Estimated by a model fitted to DFT

When Te on interstitial sites in charge state +6 in Al2O3 (corundum) is calculated with estimated HSE06, the long-range migration barrier is 4.84 eV. When the nearest-neighbour configuration of substitutional Sn on the Si site and the Li_Zr substitutional defect in zircon (ZrSiO4) is calculated with estimated HSE06 (remark: shallow levels aren't counted), the -1/-3 charge-state transition energy above the VBM is 1.79 eV.